Task: estimate the ML-r2SCAN+rVV10 result for amorphous Fe37Na33B22Ta8 oxide (remark: a learned potential made the glass).
Answer: Young's modulus 56 GPa

Task: estimate the ML-r2SCAN result for Ag3Ca (space group I4/mmm).
Answer: resistivity at 300 K 6 μΩ cm

Task: estimate the ML-r2SCAN+rVV10 result for melt-quenched amorphous Zr28Si5.3O66.7 (remark: a learned potential made the glass).
Answer: density 5.0 g/cm³

Q: What does ML-r2SCAN give for SnTbMnS3 (space group Pnma, #62)?
A: The hole mass is 1.2 m_e.

Q: What does ML-r2SCAN give for Mg8C3Li2 (space group C2/m, #12)?
A: The plasma frequency is 3.6 eV.

Q: What does ML-r2SCAN give for an amorphous SiO2/HfO2 stack with an oxide layer whose cations are 75% germanium and 25% europium (remark: a learned potential made the glass; this method failed a lab check; the HfO2 is largely crystalline)?
A: The threshold shift is -0.18 V.

Q: What does ML-r2SCAN with HSE06 band edges give for nitrogen substituting for oxygen in strontium peroxide (SrO2) (space group C2/c, #15) (remark: further charges may be stable)?
A: The transition level above valence band (0/-1) is 3.1 eV.

Q: What does ML-r2SCAN give for Pd2NiCo (space group P4/mmm, #123)?
A: The resistivity at 300 K is 3.3 μΩ cm.

Task: estimate the ML-r2SCAN result for the (112) face of infinite-layer barium cuprate (from the bulk band edges).
Answer: ionization potential 4.0 eV

Q: What does an ML model of a dielectric-dependent hybrid + spin-orbit coupling give for the interface of β-Al0.25In0.5Ga1.25O3 with β-Ga2O3 on β-Al0.25In0.25Ga1.5O3(−201) (remark: this method failed a lab check)?
A: The hole barrier from the first layer into the second is 0.3 eV.

Q: What does ML-r2SCAN give for Al2Au5Sr4 (space group P2/m, #10)?
A: The predicted band gap is 0.0 eV.

Q: What does ML-r2SCAN+rVV10 give for melt-quenched amorphous phosphorus-selenium-sulfur (48 at.% P, 16 at.% Se and 36 at.% S) (remark: a learned potential made the glass)?
A: The density is 2.7 g/cm³.

Q: What does ML-r2SCAN+rVV10 give for tetragonal TaNi2 (001)/rhombohedral Mo3Te4 (10-11) (remark: this method failed a lab check)?
A: The work of separation is 2.0 J/m².

Q: What does ML-r2SCAN+rVV10 give for KPN2 (space group I-42d, #122)?
A: The hole mass is 1.4 m_e.

Task: estimate the ML-HSE06 result for potassium beryllium phosphate (KBePO4) (space group Pnma, #62).
Answer: predicted band gap 7.3 eV

Task: estimate the ML-r2SCAN result for the (102) face of Mn5Fe7 (space group P4/mmm, #123).
Answer: work function 4.3 eV

Q: What does ML-r2SCAN give for Pt4NiSrSb2 (space group R-3m, #166)?
A: The plasma frequency is 3.8 eV.

Q: What does ML-r2SCAN+rVV10 give for HfTiSi3Se (space group Cmcm)?
A: The shear modulus is 65 GPa.

Task: estimate the ML-r2SCAN result for melt-quenched amorphous Si17.2La13.5Al5.9O63.4 (remark: a learned potential made the glass).
Answer: formation energy -3.3 eV/atom

Task: estimate the ML-r2SCAN result for the (100) face of ScAl (space group Pm-3m, #221).
Answer: work function 3.7 eV

Q: What does ML-r2SCAN give for the (101) face of Zr3Nb6As12Os3Rh (space group I4/mmm, #139)?
A: The work function is 4.5 eV.

Task: estimate the ML-r2SCAN result for Pt3Pd3Sn6Ni8La2 (space group P4mm, #99).
Answer: plasma frequency 3.3 eV

Q: What does ML-r2SCAN+rVV10 give for Li3BiBr3Cl3 (space group P21)?
A: The bulk modulus is 21 GPa.

Q: What does ML-r2SCAN give for NiV5Si2 (space group P-4m2, #115)?
A: The plasma frequency is 2.4 eV.